Machine-learning estimates, not calculations

| Crystal | Space group | System | Method | Remark | Result |
|---|---|---|---|---|---|
| cubic silicon carbide (SiC) | F-43m, #216 | diffusion of C-site N via C vacancies, 3C, triply positive | ML-predicted HSE06 | - | migration barrier 4.63 eV |
| diamond cubic silicon | - | Mn–Ag defect pair (Mn_i–Ag_Si) | ML-HSE06 | - | binding energy for Fermi energy at the valence band edge (isolated defects minus complex) 0.92 eV |
| anatase TiO2 | I41/amd | Ge on Ti's site next to Mg on Ti's site | ML-estimated HSE06 | shallow levels aren't counted | (0/2-) defect level below the bottom of the conduction band 2.43 eV |
| alpha-quartz silica | - | Mg–Ga defect pair (Mg_Si–Ga_O) | ML-estimated HSE06 | shallow levels aren't counted | (-/2-) defect level above the top of the valence band 6.33 eV |
| m-zirconia | - | Cr–Ti defect pair (Cr_i–Ti_Zr) | ML-HSE06 | shallow levels aren't counted | (3+/2+) defect level above the top of the valence band 1.87 eV |
| wurtzite gallium nitride | - | Br–B defect pair (Br_N–B_Ga) | estimated HSE06 | - | binding energy for Fermi energy at the conduction band edge (isolated defects minus complex) 1.29 eV |
| periclase (magnesium oxide) | - | Cl–Ga defect pair (Cl_i–Ga_Mg) | estimated HSE06 | - | binding energy for Fermi energy at the conduction band edge (isolated defects minus complex) 0.36 eV |
| theta-alumina | - | Sn–Hf defect pair (Sn_Al–Hf_Al) | ML-predicted HSE06 | - | binding energy for (Hf_Al-Sn_Al)²⁻ formed from Hf_Al⁻ + Sn_Al⁻ (isolated defects minus complex) 0.68 eV |
| ZB gallium arsenide | - | In–Ca defect pair (In_Ga–Ca_Ga) | ML-HSE06 | - | binding energy for (Ca_Ga-In_Ga)⁻ formed from Ca_Ga⁻ + In_Ga⁰ (isolated defects minus complex) -0.05 eV |
| tetragonal strontium titanate | - | W–As defect pair (W_Ti–As_O) | surrogate HSE06 | - | binding energy for (As_O-W_Ti)⁵⁺ formed from As_O³⁺ + W_Ti²⁺ (isolated defects minus complex) -0.07 eV |
| wurtzite aluminum nitride | - | K–C defect pair (K_Al–C_Al) | estimated HSE06 | - | binding energy for (C_Al-K_Al)⁻ formed from C_Al⁺ + K_Al²⁻ (isolated defects minus complex) 2.21 eV |
| β-Si3N4 | P63/m | In on Si's site next to P on Si's site | ML-estimated HSE06 | - | binding energy for neutral pair from neutral constituents (isolated defects minus complex) 5.09 eV |
| monoclinic ordered Hf0.5Zr0.5O2 | Pc, #7 | Lu–As defect pair (Lu_Hf–As_Hf), ordered alloy | ML-estimated HSE06 | - | binding energy for (As_Hf-Lu_Hf)²⁻ formed from As_Hf⁻ + Lu_Hf⁻ (isolated defects minus complex) 0 eV |
| tetragonal zirconium silicate (ZrSiO4) | I41/amd, #141 | vacancy–In defect pair (V_O–In_Si) | estimated HSE06 | - | binding energy for (In_Si-V_O)²⁺ formed from In_Si⁰ + V_O²⁺ (isolated defects minus complex) 1.38 eV |
| hexagonal beryllium oxide (BeO) | P63mc, #186 | S hopping between interstitial positions, wurtzite, net charge 0 | ML-estimated r²SCAN | - | migration barrier 1.4 eV |
| BN | No. 216 | B-site Mn adjacent to B-site Zn | ML-estimated HSE06 | - | binding energy for (Mn_B-Zn_B)⁻ formed from Mn_B⁰ + Zn_B⁻ (isolated defects minus complex) 0.36 eV |
| hexagonal zinc oxide (ZnO) | P63mc, #186 | diffusion of Zn-site Zr via Zn vacancies, wurtzite, doubly negative | ML-r²SCAN | - | migration barrier 1.53 eV |
| bixbyite indium oxide | Ia-3, #206 | Sr–As defect pair (Sr_In–As_O) | ML-predicted HSE06 | shallow levels aren't counted | (2+/0) defect level above the top of the valence band 2.14 eV |
| monoclinic gallium oxide (Ga2O3) | C2/m, #12 | diffusion of O-site C via O vacancies, β-phase, doubly positive | ML-HSE06 | - | migration barrier 2.37 eV |
| orthorhombic hafnium oxide (HfO2) | Pca21, #29 | O–Cu defect pair (O_i–Cu_Hf) | ML-HSE06 | - | binding energy for (Cu_Hf-O_i)⁵⁻ formed from Cu_Hf³⁻ + O_i²⁻ (isolated defects minus complex) -0.18 eV |
| zinc-blende indium phosphide | F-43m, #216 | Te–C defect pair (Te_P–C_In) | surrogate HSE06 | - | binding energy for neutral pair from neutral constituents (isolated defects minus complex) 1.25 eV |
| zinc-blende CdTe | F-43m | Cl on Te's site next to Zr on Cd's site | ML-estimated HSE06 | - | binding energy for Fermi energy at the conduction band edge (isolated defects minus complex) 0.46 eV |
| monoclinic IGZO (InGaZnO4) | P2/m, #10 | Nb–La defect pair (Nb_Zn–La_Zn), ordered alloy | ML-HSE06 | shallow levels aren't counted | (4+/3+) defect level below the bottom of the conduction band 1.04 eV |
| rutile tin dioxide | P42/mnm, #136 | Cl–Ni defect pair (Cl_i–Ni_Sn) | surrogate HSE06 | shallow levels aren't counted | (0/-) defect level above the top of the valence band 1.56 eV |